Zr5Mn4Au (P4/mmm) | ML-r2SCAN | formation energy -0.13 eV/atom
skutterudite Co2Ge3Se3 | ML-HSEsol | formation energy -0.40 eV/atom
Sb8Te7 (C2/m) | ML-r2SCAN+rVV10 | formation energy -0.05 eV/atom
Pd5AuBi2 (Pmma) | ML-r2SCAN | formation energy -0.19 eV/atom